Estimates for ideal, clean interfaces

Task: estimate the estimated r2SCAN+rVV10 result for Im-3m Mo(110) on Fd-3m Ge(111) (remark: this method failed a lab check: work of separation).
Answer: work of separation 3.12 J m⁻²